These calculated values have been blurred a little, so none is exact

o-HfO$_2$ (space group #29), yttrium dopant on a hafnium site neighboring hydrogen in an interstitial position / approximate DFT-HSE06 / pairing energy (energy cost of separating the pair) for Y$_\text{Hf}$[0] + H$_\text{i}$[+1] -> (Y$_\text{Hf}$–H$_\text{i}$)[+1] 0.12 eV
ordered Hf$_{0.5}$Zr$_{0.5}$O$_2$ (space group #7), strontium dopant on a hafnium site neighboring a strontium dopant on a hafnium site, an ordered alloy / approximate DFT-HSE06 / pairing energy (energy cost of separating the pair) for Sr$_\text{Hf}$[-2] + Sr$_\text{Hf}$[0] -> (Sr$_\text{Hf}$–Sr$_\text{Hf}$)[-2] 0.1 eV
zinc-blende GaP (space group F-43m), Cd on Ga's site next to O on P's site / approximate DFT-HSE06 / pairing energy (energy cost of separating the pair) for neutral defects 2.6 eV
cubic Sc$_2$O$_3$ (space group #206), fluorine dopant on an oxygen site neighboring a silicon dopant on a scandium site / approximate DFT-HSE06 / pairing energy (energy cost of separating the pair) for F$_\text{O}$[-1] + Si$_\text{Sc}$[-1] -> (F$_\text{O}$–Si$_\text{Sc}$)[-2] 1.07 eV
zincblende GaAs (space group #216), silicon dopant on a gallium site neighboring a gallium monovacancy / approximate DFT-HSE06 (remark: v_Ga can rearrange into a lower defect) / pairing energy (energy cost of separating the pair) for Si$_\text{Ga}$[+1] + V$_\text{Ga}$[-1] -> (Si$_\text{Ga}$–V$_\text{Ga}$)[0] 0.5 eV
zinc-blende InP (space group F-43m), Zn on In's site next to Zn on In's site / approximate DFT-HSE06 (remark: the host may rearrange around Zn_In–Zn_In(0)) / pairing energy (energy cost of separating the pair) for Zn$_\text{In}$[-1] + Zn$_\text{In}$[-1] + 2 h⁺ -> (Zn$_\text{In}$–Zn$_\text{In}$)[0] -0.27 eV
zincblende Si$_{0.5}$Ge$_{0.5}$, phosphorus dopant on a silicon site neighboring a tin dopant on a germanium site, an ordered alloy / approximate DFT-HSE06 (remark: P_Si–Sn_Ge(+1) can rearrange into a lower defect; P_Si(+1) can rearrange into a lower defect; Sn_Ge(0) can rearrange into a lower defect) / pairing energy (energy cost of separating the pair) for P$_\text{Si}$[+1] + Sn$_\text{Ge}$[0] -> (P$_\text{Si}$–Sn$_\text{Ge}$)[+1] -0.07 eV
zircon-type ZrSiO$_4$, phosphorus dopant on a silicon site neighboring a zirconium monovacancy / approximate DFT-HSE06 (remark: the host may rearrange around P_Si–v_Zr(+1); P_Si–v_Zr can rearrange into a lower defect; the host may rearrange around v_Zr(0)) / pairing energy (energy cost of separating the pair) for P$_\text{Si}$[+1] + V$_\text{Zr}$[0] -> (P$_\text{Si}$–V$_\text{Zr}$)[+1] 0.76 eV
β-Si$_3$N$_4$, carbon dopant on a silicon site neighboring a hafnium dopant on a silicon site / approximate DFT-HSE06 (remark: some electrons of C_Si–Hf_Si(-4) may be the host's own; C_Si–Hf_Si(-4) may not be converged; some electrons of Hf_Si(-2) may be the host's own) / pairing energy (energy cost of separating the pair) for C$_\text{Si}$[-2] + Hf$_\text{Si}$[-2] -> (C$_\text{Si}$–Hf$_\text{Si}$)[-4] 1.77 eV
CuAu-I ordered In$_{0.5}$Ga$_{0.5}$As, tin dopant on an indium site neighboring an arsenic monovacancy, an ordered alloy / approximate DFT-HSE06 / pairing energy (energy cost of separating the pair) for Sn$_\text{In}$[+1] + V$_\text{As}$[+1] + 2 e⁻ -> (Sn$_\text{In}$–V$_\text{As}$)[0] -0.28 eV
alpha-SnO (space group P4/nmm), In on Sn's site next to a vacancy of O / approximate DFT-HSE06 / pairing energy (energy cost of separating the pair) for In$_\text{Sn}$[-1] + V$_\text{O}$[0] -> (In$_\text{Sn}$–V$_\text{O}$)[-1] -0.09 eV
monoclinic ZrO2 (space group P21/c), F on O's site next to interstitial F / approximate DFT-HSE06 (remark: F_O–F_i can rearrange into a lower defect; F_i can rearrange into a lower defect) / pairing energy (energy cost of separating the pair) for F$_\text{O}$[0] + F$_\text{i}$[-1] -> (F$_\text{O}$–F$_\text{i}$)[-1] 0.87 eV
diamond-cubic Ge (space group #227), substitutional arsenic neighboring substitutional carbon / approximate DFT-HSE06 / pairing energy (energy cost of separating the pair) for As$_\text{Ge}$[+1] + C$_\text{Ge}$[0] + 2 e⁻ -> (As$_\text{Ge}$–C$_\text{Ge}$)[-1] 0.04 eV
α-quartz GeO2 (space group P3121), Hf on Ge's site next to Hf on Ge's site / approximate DFT-HSE06 / pairing energy (energy cost of separating the pair) for Fermi level at the host's own trapped hole's level 0.46 eV
c-In$_2$O$_3$, nitrogen dopant on an oxygen site neighboring a zirconium dopant on an indium site / approximate DFT-HSE06 / pairing energy (energy cost of separating the pair) for N$_\text{O}$[+1] + Zr$_\text{In}$[+1] -> (N$_\text{O}$–Zr$_\text{In}$)[+2] -0.09 eV
ZnGaInO$_4$ (space group #10), tin dopant on an indium site neighboring an oxygen monovacancy, an ordered alloy / approximate DFT-HSE06 / pairing energy (energy cost of separating the pair) for p-type limit, E$_F$ = E$_v$ -0.89 eV
beta-Ga2O3 (space group C2/m), N on O's site next to interstitial Ga / approximate DFT-HSE06 / pairing energy (energy cost of separating the pair) for neutral defects 2.52 eV
theta-Al$_2$O$_3$, fluorine dopant on an oxygen site neighboring an oxygen monovacancy / approximate DFT-HSE06 / pairing energy (energy cost of separating the pair) for n-type limit, E$_F$ = E$_c$ 0.58 eV
hexagonal GaN, scandium dopant on a gallium site neighboring a nitrogen monovacancy / approximate DFT-HSE06 / pairing energy (energy cost of separating the pair) for Sc$_\text{Ga}$[0] + V$_\text{N}$[-1] -> (Sc$_\text{Ga}$–V$_\text{N}$)[-1] 0.41 eV
C (space group Fd-3m), P on C's site next to Si on C's site / approximate DFT-HSE06 / pairing energy (energy cost of separating the pair) for P$_\text{C}$[0] + Si$_\text{C}$[0] + e⁻ -> (P$_\text{C}$–Si$_\text{C}$)[-1] -1.21 eV
wurtzite AlN (space group P63mc), Hf on Al's site next to Li on Al's site / approximate DFT-HSE06 / pairing energy (energy cost of separating the pair) for Hf$_\text{Al}$[+1] + Li$_\text{Al}$[-1] -> (Hf$_\text{Al}$–Li$_\text{Al}$)[0] 0.92 eV
diamond cubic Si (space group #227), substitutional germanium neighboring substitutional germanium / approximate DFT-HSE06 / pairing energy (energy cost of separating the pair) for p-type limit, E$_F$ = E$_v$ 0.46 eV
quartz (SiO$_2$) (space group #154), fluorine dopant on an oxygen site neighboring a germanium dopant on a silicon site / approximate DFT-HSE06 / pairing energy (energy cost of separating the pair) for F$_\text{O}$[-1] + Ge$_\text{Si}$[0] -> (F$_\text{O}$–Ge$_\text{Si}$)[-1] 2.21 eV
zircon-type HfSiO$_4$, nitrogen dopant on an oxygen site neighboring silicon on the hafnium site / approximate DFT-HSE06 / pairing energy (energy cost of separating the pair) for N$_\text{O}$[-1] + Si$_\text{Hf}$[-1] -> (N$_\text{O}$–Si$_\text{Hf}$)[-2] 0.44 eV
zincblende ZnS (space group #216), chlorine dopant on a sulfur site neighboring a sulfur monovacancy / approximate DFT-HSE06 (remark: the host may rearrange around Cl_S–v_S(0)) / pairing energy (energy cost of separating the pair) for neutral defects 1.03 eV
h-BN (space group #194), carbon dopant on a boron site neighboring a boron monovacancy / approximate DFT-HSE06 (remark: v_B can rearrange into a lower defect) / pairing energy (energy cost of separating the pair) for E$_F$ = E$_v$ + E$_g$/2 1.91 eV